Pd3N2Se6As2 (space group P-3m1); ML-r2SCAN+rVV10; effective mass of electrons: 0.42 m_0
CrAsF6 (space group R-3); ML-r2SCAN; r2SCAN electronic dielectric constant: 2.73
tetragonal niobium arsenide (001)/rhombohedral CaPdF6 (11-20); ML-r2SCAN+rVV10 with HSE06 band edges (remark: this method failed a lab check); E_c − E_F at the interface: 0.84 eV
Ce12Y3CuBr18 (space group R32); ML-r2SCAN+rVV10; estimated bandgap: 0.00 eV
amorphous Se-Te-In-As (16 at.% Te, 15 at.% In and 6 at.% As, balance Se); ML-r2SCAN+rVV10 (remark: a learned potential made the glass); energy of formation from the elements: -0.16 eV/atom
amorphous Si58Al36Y6 oxide; ML-r2SCAN+rVV10 (remark: a learned potential made the glass); energy of formation from the elements: -3.08 eV/atom
Co2HfSnO6 (space group R3); ML-r2SCAN+U; estimated bandgap: 2.89 eV
Ga10SiSn3Te17S5 (space group Pna21); ML-r2SCAN+rVV10; effective mass of electrons: 0.71 m_0
Ta5Ge3 (space group I4/mcm), (001) surface; ML-r2SCAN; WF: 3.97 eV
FrHSe2O6F2 (space group P-1); ML-HSE06; estimated bandgap: 5.67 eV
Na3Mn2CrS6 (space group C2/m); ML-r2SCAN+D4; bulk modulus K: 58 GPa
Sc5RhIn4 (space group P4/mmm); ML-r2SCAN; Drude plasma frequency: 3.50 eV
KLiSO4 (potassium lithium sulfate) (space group P31c); ML-r2SCAN (remark: without LO-TO splitting); highest optical phonon frequency at Γ: 1201 cm⁻¹
IrPtBe2 (space group Fm-3m), (210) slab; ML-r2SCAN; WF: 4.77 eV
Ta3Al2C (space group P4132); ML-r2SCAN; room-temperature resistivity: 73 μΩ-cm
RbTcO4 (space group P31m); ML-HSE06; estimated bandgap: 4.98 eV
amorphous Ta0.6Ti0.4O2.3 on Ge; ML-r2SCAN with hybrid band edges (remark: a learned potential made the glass; this method failed a lab check); E_c(Ta0.6Ti0.4O2.3) - E_c(Ge): 1.39 eV
film of hexagonal NbAu2 (11-20) on orthorhombic scandium aluminate (110); ML-r2SCAN+rVV10 (remark: this method failed a lab check); ideal work of separation (W_sep): 1.83 J/m2
amorphous Se-As-Ge (21 at.% As and 6 at.% Ge, balance Se); ML-r2SCAN+rVV10 (remark: a learned potential made the glass); dens.: 4.30 g/cm3
cubic rubidium sulfide (110) on a tetragonal copper gallium sulfide (101) substrate; ML-r2SCAN+rVV10 with HSE06 band edges; E_v(Rb2S) - E_v(CuGaS2): -0.49 eV
gallium (010)/orthorhombic perovskite-type yttrium orthoaluminate (100); ML-r2SCAN+rVV10 with HSE06 band edges; E_c − E_F at the interface: 3.08 eV
BaCN2 (barium cyanamide) (space group R-3m), (01-12) slab; ML-r2SCAN; ionization energy: 4.03 eV
NiRhSn2 (space group Pnnm); ML-r2SCAN; Drude plasma frequency: 5.56 eV
RhSbCl6 (space group C2); ML-r2SCAN+rVV10; effective mass of electrons: 2.25 m_0
KCe2S6 (space group Immm); ML-r2SCAN+rVV10; bulk modulus K: 43.2 GPa
CoMo3 (space group C2/m); ML-r2SCAN; estimated bandgap: 0.00 eV
Ni2In3/cadmium telluride (001) interface; ML-r2SCAN; interfacial energy γ: 0.71 J/m2
anti-bixbyite magnesium phosphide, Ge incorporated on the P sublattice; ML-DD-RSH-CAM (remark: further charges may be stable); (+1/0) donor level above the valence band: 0.67 eV
tungsten digermanide/aluminum arsenide (001) interface; ML-r2SCAN; interfacial energy γ: 1.45 J/m2
Sc2NpO6 (space group Immm); ML-r2SCAN; effective mass of electrons: 3.6 m_0
amorphous Se-Sb-Te-As (27 at.% Sb, 16 at.% Te and 14 at.% As, balance Se); ML-r2SCAN+D3 (remark: a learned potential made the glass); estimated bandgap energy with band tails omitted: 1.30 eV
β-Ga1.25Al0.75O3/β-Al0.25In0.25Ga1.5O3, pseudomorphic on β-Al0.25In0.25Ga1.5O3(001); an ML model of a dielectric-dependent hybrid + spin-orbit coupling (remark: this method failed a lab check); E_v(β-Al0.75Ga1.25O3) - E_v(β-Al0.25In0.25Ga1.5O3): -0.03 eV